A fitted model's guesses for materials that may not exist:

Cd₂AlTaO₆ in I4/m, #87 by ML-r2SCAN shifted to the HSE06 gap -> n_o(589 nm) 2.2
Cs₃Tl₂Cl₅ in R3̄m, #166 by ML-r2SCAN shifted to the HSE06 gap with spin–orbit coupling -> n_o(589 nm) 1.8